None of the values below was calculated or measured; each is a machine-learned estimate of what the named method would yield. Some random noise has been added.

The table lists the ML-predicted HSE06 pair stabilization energy (energy saved by combining two neutral defects into a neutral complex) for the nearest-neighbour pair of substitutional H on the S site and Zn at an interstitial site in bulk 2H-MoS2 as about 0.8 eV.
For the Nb_Ga substitutional defect in the first coordination shell of one Se atom in place of a host P atom in GaP (F-43m), the neutral binding energy (referenced to the two isolated neutral defects, positive if pairing is favoured) at the ML-predicted HSE06 level of theory is 0.63 eV.
If ML-predicted HSE06 is used for one Cl atom in an interstitial position attached to a dopant-vacancy complex of composition Te4V in silicon (remark: all defects neutral), the resulting interstitial-to-cluster binding energy is 0.8 eV.
Our ML-predicted r2SCAN estimate of the minimum segregation energy (interface minus semiconductor interior, at the most favourable site) for an extra Ta atom between lattice sites at the interface that Si(111) forms with VIr3 (remark: an idealized interface) is about -2.1 eV.
With the ML-predicted r2SCAN functional, the minimum segregation energy (interface minus semiconductor interior, at the most favourable site) for one Cu atom in an interstitial position located at the Ge(110)/Zr3Si2 boundary (remark: an idealized interface) works out to -1.1 eV.
The ML-predicted HSE06 binding energy for substitutional La on the Si site in the first coordination shell of one Mn atom in an interstitial position in SiGe (remark: all defects neutral) is 2.1 eV.
What does ML-predicted r2SCAN+rVV10 give for the relaxed separation work of Pt(001) in contact with RuO2(110) (rutile structure) across an interface containing B at a coverage of 0.38 ML (remark: this method has passed no lab check, and failed one on pairs that react)? 2.2 J/m2.
The ML-predicted HSE06 number for the total binding energy (neutral cluster relative to all its separate neutral parts, positive if bound) of a vacancy whose nearest neighbours include two As and two Mg in Si (Fd-3m) is 6.9 eV.
ML-predicted r2SCAN predicts the interface segregation energy (lowest-energy interface site minus semiconductor bulk site) for Ta at an interstitial site at the interface that Si(110) forms with La (fcc) (remark: an idealized interface) to be about -2.1 eV.
Note that the ML-predicted HSE06 defect-defect binding energy for a defect pair in Ge (Fd-3m) with interstitial Ag next to a single Se atom replacing Ge (remark: all defects neutral) is 1.0 eV.
Note that the ML-predicted r2SCAN segregation energy (best interface site versus semiconductor bulk, negative values favour pile-up) for substitutional P on the Si site at the interface that Si(001) forms with Ta2Co (remark: an idealized interface) is -0.7 eV.
We report the ML-predicted HSE06 neutral binding energy (referenced to the two isolated neutral defects, positive if pairing is favoured) for germanium containing the C interstitial and one In atom in place of a host Ge atom as nearest neighbours as about 1.06 eV.
